Estimated by a model fitted to DFT

MgO (Fm-3m), Cl migration by the vacancy mechanism, rock-salt, on O's site, paired with a vacancy of O, charge -1
functional: ML-predicted HSE
migration barrier: 5.19 eV

monoclinic HfO2, N interstitial migration, -3 charge state
functional: estimated HSE
migration barrier: 2.32 eV